Formula; Space group; System; Method; Remark; Result
amorphous 52.8Nb₂O₅-40HfO₂-7.2Sc₂O₃ (mol%); -; -; ML-r2SCAN; a learned potential made the glass; static dielectric constant 21
Hf₃Br₈ bilayer; -; -; ML-r2SCAN+rVV10; this method failed a lab check; work of separation 0.23 J/m²
Ca₆Pd₅As (calcium palladium arsenide); P2/m; (201̄)-oriented surface; ML-r2SCAN; -; work function 2.9 eV
MnFe₂O₄ (manganese iron oxide); Fd3̄m; -; ML-r2SCAN+U and HSE06; -; electronic permittivity 5.2